Machine-learning estimates, not calculations

Sc2O3, S substituting O and migrating via a O vacancy in charge state +2, bixbyite by surrogate r2SCAN → activation energy for migration 1.95 eV
monoclinic ZrO2, 1NN complex of Sc at a site normally held by Zr with an interstitial Co atom by surrogate HSE06 (remark: shallow levels aren't counted) → +3/+2 charge-state transition energy above the VBM 0.06 eV
GeO2 in P42/mnm, Pd migration by the interstitial mechanism, rutile, charge +4 by ML-estimated HSE06 → kinetic barrier to long-range diffusion 1.83 eV
anatase TiO2 in I41/amd, one Zn atom in place of a host Ti atom directly beside the Sc-on-Ti substitution by ML-estimated HSE06 → fixed-charge binding energy for Sc_Ti(-1) + Zn_Ti(0) → Sc_Ti–Zn_Ti(-1) 0.32 eV
Si-I, extra Fe atom between lattice sites paired with the Fe_i defect at nearest-neighbour distance by surrogate HSE06 → reaction energy gain for Fe_i(+1) + Fe_i(+1) → Fe_i–Fe_i(+2) 0 eV
4H-SiC, S substituting for C next to a Sb_C substitution by surrogate HSE06 → binding energy with pair and constituents neutral 0.07 eV
hexagonal GaN, K_Ga-Li_i pair by ML-HSE06 → charge-neutral pair binding energy 3.08 eV
zinc-blende InP, +1 state of Cl substituting P and migrating via a P vacancy by ML-r2SCAN → migration barrier 2.22 eV
theta-Al2O3, substitutional Zr on the Al site paired with an extra F atom between lattice sites at nearest-neighbour distance by ML-predicted HSE06 → binding energy (positive if they attract) (between neutral defects) 5.15 eV
CdTe in F-43m, interstitial Cr diffusion, zinc-blende, charge +1 by surrogate r2SCAN → migration barrier 0.48 eV
wurtzite ZnO, As atom occupying a Zn site paired with Ba replacing a Zn atom by surrogate HSE06 (remark: shallow levels aren't counted) → ε(+2/+1) referenced to the valence band edge 1.4 eV
hexagonal La2O3, W on La's site next to interstitial O by ML-estimated HSE06 → charge-conserving binding energy for W_La(+3) + O_i(-2) → W_La–O_i(+1) 1.56 eV
Ga2O3 in C2/m, Co interstitial carrying total charge 0, β-phase by ML-predicted r2SCAN → activation energy for migration 0.07 eV
diamond (C), Ge_C-H_C pair by ML-predicted HSE06 → binding energy (positive if they attract) (Ge_C(0) + H_C(-3) → Ge_C–H_C(-3)) 1.64 eV
zinc-blende GaP in F-43m, Al on the Ga sublattice directly beside a single Cd atom replacing Ga by ML-HSE06 → binding energy (positive if they attract) (Fermi level at mid-gap) 0.04 eV
diamond-cubic Ge, Zn on Ge's site next to a vacancy of Ge by surrogate HSE06 (remark: shallow levels aren't counted) → transition level for -1/-2 relative to the VBM 0.29 eV
YOF in R-3m, Ti(i) in the +4 charge state, rhombohedral by ML-HSE06 → kinetic barrier to long-range diffusion 1.93 eV
bulk hexagonal BN, interstitial Li adjacent to the Si_B substitutional defect by ML-estimated HSE06 → binding energy evaluated at the conduction band's bottom 1.14 eV
NiSi in Pnma, vacancy-mediated P diffusion, orthorhombic, on Ni's site, paired with a vacancy of Ni by surrogate r2SCAN → rate-limiting migration barrier 2.2 eV
bixbyite In2O3, complex of C replacing an In atom and interstitial N by surrogate HSE06 (remark: shallow levels aren't counted) → location of ε(+3/+2) above the valence band edge 1.15 eV
rhombohedral LaAlO3, Li_La-V_La pair by ML-predicted HSE06 → pair binding energy (Li_La(-1) + v_La(-2) → Li_La–v_La(-3)) 0.71 eV
CaF2 in Fm-3m, interstitial Au with charge +1, fluorite-type by ML-estimated r2SCAN → activation energy for migration 1.37 eV
wurtzite AlN in P63mc, Cl_N-Cl_N complex by estimated HSE06 (remark: shallow levels aren't counted) → transition level above valence band (+4/+2) 3.75 eV
rock-salt MgO, Ga_Mg-Sc_Mg pair by ML-HSE06 (remark: shallow levels aren't counted) → transition level for +2/0 relative to the VBM 5.14 eV